The numbers that follow are not calculations or measurements: all are machine-learned estimates of what the specified method would give. Some random noise has been added.

For the complex binding energy for neutral pair from neutral constituents (positive if bound) for P on O's site next to S on O's site in monoclinic HfO2 (P21/c), the ML-estimated hybrid DFT (HSE06) value is 0.70 eV.
This section concerns Re on W's site next to Y on W's site in 2H-WS2 (P63/mmc), whose binding energy (positive if they attract) (between neutral defects) in ML-estimated hybrid DFT (HSE06) is about 0.6 eV.
For the association energy for neutral pair from neutral constituents (energy cost of separating the pair) of a tellurium–fluorine defect pair (Te_O–F_O) in cuprite Cu2O, ML-estimated hybrid DFT (HSE06) yields about 0.66 eV.
Q: What is the ML-estimated hybrid DFT (HSE06) binding energy (positive if they attract) (between neutral defects) for a C atom occupying an O lattice site complexed with a N atom occupying an O lattice site in anatase (titanium dioxide)? A: 2.0 eV.
For a system consisting of a complex of a Zn-on-In substitution and vanadium in an interstitial position in bixbyite In₂O₃, the ML-estimated hybrid DFT (HSE06) complex binding energy (neutral defects, energy cost of separating the pair) is 4.3 eV.
ML-estimated hybrid DFT (HSE06) predicts the Eb for neutral defects (energy cost of separating the pair) for the Cr–Sc complex (Cr_Ga–Sc_i) in gallium antimonide (GaSb) to be 1.4 eV.
Result for a Zr interstitial adjacent to Ge incorporated on the Sn sublattice in α-stannous oxide (P4/nmm, No. 129), ML-estimated hybrid DFT (HSE06) level, pairing energy (neutral pair from neutral constituents, positive if bound): about 0.5 eV.
For the pairing energy (> 0 is attractive) for neutral pair from neutral constituents of the manganese–hydrogen complex (Mn_i–H_Te) in zinc-blende CdTe, ML-estimated hybrid DFT (HSE06) yields about 1.50 eV.
This section concerns a defect pair of a B-for-Y substitution and Ag at an interstitial site in cubic yttria, whose binding energy (positive if they attract) (between neutral defects) in ML-estimated hybrid DFT (HSE06) is 2.82 eV.
Our ML-estimated hybrid DFT (HSE06) estimate of the complex binding energy (positive = bound) for neutral pair from neutral constituents for Sc at an interstitial site complexed with O at an interstitial site (Scᵢ–Oᵢ) in 2H-AlN is about 4.4 eV.
ML-estimated hybrid DFT (HSE06) complex binding energy for neutral defects (isolated defects minus complex) for O(i)–S(O) in alpha-Al2O3 (R-3c): 0.07 eV.
This section concerns the Li–vacancy complex (Li_{Ga}–V_{As}) in CuAu-I ordered In0.5Ga0.5As (ordered alloy structure), whose pairing energy (> 0 is attractive) for neutral pair from neutral constituents in ML-estimated hybrid DFT (HSE06) is 1.7 eV.
With ML-estimated hybrid DFT (HSE06), the association energy for neutral defects (positive means attraction) for the vacancy-As pair ($\mathrm{V_{Zr}}$–$\mathrm{As_{Hf}}$) in ordered Hf$_{0.5}$Zr$_{0.5}$O$_{2}$ (#7, ordered alloy phase) is about 3.6 eV.
The ML-estimated hybrid DFT (HSE06) prediction for the E_bind for neutral defects (energy cost of separating the pair) of Mo on W's site next to interstitial Mo in 2H-WS2 (P63/mmc) is about 0.67 eV.
Based on ML-estimated hybrid DFT (HSE06), the pairwise binding energy for Co substituting for Te and a single Na adatom in adjacent positions in the single-layer MoTe2 lattice (remark: all defects neutral) is estimated at 1.8 eV.
For Bi on O's site next to S on O's site in hexagonal La2O3 (P-3m1), ML-estimated hybrid DFT (HSE06) gives the complex binding energy (> 0 is attractive) for neutral defects as -0.38 eV.
For a system consisting of the Sn-vacancy pair (Sn_Sr–V_Sr) in antiferrodistortive SrTiO3, the ML-estimated hybrid DFT (HSE06) pairing energy (positive if bound) for neutral pair from neutral constituents is about 2.32 eV.
Q: What is the ML-estimated hybrid DFT (HSE06) pairwise binding energy for single-layer MoSe2 containing N at a site normally held by Se and the P-on-Mo substitution as nearest neighbours (remark: all defects neutral)? A: about 0.70 eV.
